Surrogate-model predictions

Q: What does surrogate r²SCAN+rVV10 give for RuAl(110) on TiB(101) (FeB structure) (remark: this method has passed no lab check, and failed one on pairs that react)?
A: The interfacial work of separation is 4.02 J/m².

Task: estimate the surrogate r²SCAN+rVV10 result for CdCN2(01-12) [R-3m] grown on HfO2(100) [P42/nmc].
Answer: interfacial work of separation 1.74 J/m²

Q: What does surrogate r²SCAN+rVV10 give for YSb(100) [Fm-3m] grown on Ti2GaN(10-11) [P63/mmc]?
A: The interfacial work of separation is 1.45 J/m².

Task: estimate the surrogate r²SCAN+rVV10 result for Fd-3m Ti2C(100) on I4/mcm SrS2(001) (remark: this method failed a lab check: work of separation).
Answer: interfacial work of separation 3.38 J/m²

Task: estimate the surrogate r²SCAN+rVV10 result for Pd4Se(100) [P-421c] grown on AlP(100) [F-43m] (remark: this method failed a lab check: work of separation).
Answer: interfacial work of separation 3.7 J/m²

Q: What does surrogate r²SCAN+rVV10 give for Sr3V2O8(01-12) [R-3m] grown on KBrO3(11-20) [R3m]?
A: The interfacial work of separation is 0.61 J/m².

Task: estimate the surrogate r²SCAN+rVV10 result for Ti(0001) [P63/mmc] grown on Cs2GeF6(111) [Fm-3m] (remark: this method failed a lab check: work of separation).
Answer: interfacial work of separation 0.66 J/m²

Q: What does surrogate r²SCAN+rVV10 give for Rh(111) [Fm-3m] grown on SrCN2(01-12) [R-3m] (remark: this method failed a lab check: work of separation)?
A: The interfacial work of separation is 1.17 J/m².

Q: What does surrogate r²SCAN+rVV10 give for Gd2BiO2(001) [I4/mmm] grown on CoB(210) [Pnma]?
A: The interfacial work of separation is 2.99 J/m².

Task: estimate the surrogate r²SCAN+rVV10 result for BaAg5(0001) [P6/mmm] grown on Ir(111) [Fm-3m].
Answer: interfacial work of separation 2.98 J/m²

Q: What does surrogate r²SCAN+rVV10 give for Mo2B(211) [I4/mcm] grown on RbAlF4(100) [P4/mbm] (remark: this method failed a lab check: work of separation)?
A: The interfacial work of separation is 0.64 J/m².

Task: estimate the surrogate r²SCAN+rVV10 result for R-3m LiPb(11-20) on P42/mnm GeO2(100) (remark: this method failed a lab check: work of separation).
Answer: interfacial work of separation 0.85 J/m²

Q: What does surrogate r²SCAN+rVV10 give for P63/mmc Ti(0001) on P21/m HfS3(001) (remark: this method failed a lab check: work of separation)?
A: The interfacial work of separation is 3.62 J/m².

Task: estimate the surrogate r²SCAN+rVV10 result for Ti5Si4(100) [P41212] grown on Mo3Ga(111) [Pm-3n].
Answer: interfacial work of separation 4.57 J/m²

Task: estimate the surrogate r²SCAN+rVV10 result for Ir4Si5(001) [P21/m] grown on SrO(100) [Fm-3m] (remark: this method failed a lab check: work of separation).
Answer: interfacial work of separation 1.76 J/m²

Task: estimate the surrogate r²SCAN+rVV10 result for TaAs2(10-1) [C2/m] grown on MoSe2(0001) [P63/mmc] (remark: this method failed a lab check: work of separation).
Answer: interfacial work of separation 0.28 J/m²

Q: What does surrogate r²SCAN+rVV10 give for LiZn(100) [Fd-3m] grown on PbSe(100) [Fm-3m] (remark: this method failed a lab check: work of separation)?
A: The interfacial work of separation is 1 J/m².

Task: estimate the surrogate r²SCAN+rVV10 result for Ti5Si3(10-10) [P63/mcm] grown on ZrB12(110) [Fm-3m].
Answer: interfacial work of separation 5.17 J/m²

Q: What does surrogate r²SCAN+rVV10 give for GeO2(110) [P42/mnm] grown on Mg2Si(110) [Fm-3m]?
A: The interfacial work of separation is 2.07 J/m².

Task: estimate the surrogate r²SCAN+rVV10 result for LiPd(10-10) [P-6m2] grown on CaZrO3(010) [Pnma] (remark: this method failed a lab check: work of separation).
Answer: interfacial work of separation 1.7 J/m²

Q: What does surrogate r²SCAN+rVV10 give for P6/mmm BaAg5(0001) on Pm-3m YPt3(111)?
A: The interfacial work of separation is 2.5 J/m².

Task: estimate the surrogate r²SCAN+rVV10 result for YMg(100) [Pm-3m] grown on Ba2NF(10-14) [R-3m] (remark: this method failed a lab check: work of separation).
Answer: interfacial work of separation 0.99 J/m²

Task: estimate the surrogate r²SCAN+rVV10 result for Pt2Si(101) [I4/mmm] grown on ZnAs(001) [Pbca] (remark: this method failed a lab check: work of separation).
Answer: interfacial work of separation 1.78 J/m²

Q: What does surrogate r²SCAN+rVV10 give for NbRu(101) [P4/mmm] grown on Co2Al9(001) [P21/c]?
A: The interfacial work of separation is 4.04 J/m².

Task: estimate the surrogate r²SCAN+rVV10 result for K(111) [Im-3m] grown on InTe(111) [Fm-3m].
Answer: interfacial work of separation 1.22 J/m²

Task: estimate the surrogate r²SCAN+rVV10 result for KAs(001) [P212121] grown on MgSe2(100) [Pa-3].
Answer: interfacial work of separation 0.51 J/m²

Q: What does surrogate r²SCAN+rVV10 give for NdS(100) [Fm-3m] grown on Rb2Se(111) [Fm-3m] (remark: this method failed a lab check: work of separation)?
A: The interfacial work of separation is 0.31 J/m².

Task: estimate the surrogate r²SCAN+rVV10 result for Fm-3m CoSi2(111) on P63/mmc Na3As(0001) (remark: this method failed a lab check: work of separation).
Answer: interfacial work of separation 0.92 J/m²

Task: estimate the surrogate r²SCAN+rVV10 result for I41/amd Sn(110) on P6/mmm NdGa2(10-11).
Answer: interfacial work of separation 1.65 J/m²

Q: What does surrogate r²SCAN+rVV10 give for Cu3NbSe4(110) [P-43m] grown on NaCl(110) [Fm-3m]?
A: The interfacial work of separation is 0.6 J/m².

Task: estimate the surrogate r²SCAN+rVV10 result for PtSn2(110) [Fm-3m] grown on HfS3(001) [P21/m] (remark: this method failed a lab check: work of separation).
Answer: interfacial work of separation 0.42 J/m²

Task: estimate the surrogate r²SCAN+rVV10 result for Sn(100) [I41/amd] grown on Mo2GaC(0001) [P63/mmc].
Answer: interfacial work of separation 3.36 J/m²